Q: What does ML-r2SCAN+rVV10 give for K₃GdI₃Br₂Cl [P2₁] (at 300 K)?
A: The median mean free path of heat carriers is 6.2 nm.

Task: estimate the ML-DFT (r2SCAN) result for Ra₂WO₅ [Cm] (at 300 K).
Answer: median mean free path of heat carriers 12.6 nm

Task: estimate the ML-DFT (r2SCAN) result for Ba₂YSbO₆ [Fm3̄m] (at 300 K).
Answer: median mean free path of heat carriers 7.8 nm

Task: estimate the ML-r2SCAN+U result for MnZrF₆ [P1̄] (at 300 K).
Answer: median mean free path of heat carriers 2.66 nm